Surrogate-model predictions for known or invented materials (not calculations).

Within ML-r2SCAN+rVV10 with HSE06 band edges, P63mc AlN(10-10) on I4/mmm Sr4P2O(001) is found to have a valence offset (film less substrate) of -1.86 eV.